Neural-network predictions for known or invented materials (not calculations)

Pm-3m SrMg(111) on Fm-3m TiC(100) by ML-r²SCAN+rVV10 => contact potential -1.63 eV
MgCu$_2$TeO$_6$ in #14, temperature: 300 K by ML-r²SCAN+U => median speed (heat carriers) 3.26 km/s
Ni$_2$PdGaGe$_2$ in #99 by ML-r2SCAN meta-GGA => cohesive energy with spin-orbit coupling 4.23 eV/atom
Al$_2$In$_4$Cu$_4$Ge$_3$S$_{16}$ in #2 by ML-r2SCAN meta-GGA => isochoric specific heat at 298 K 0.436 J/(g K)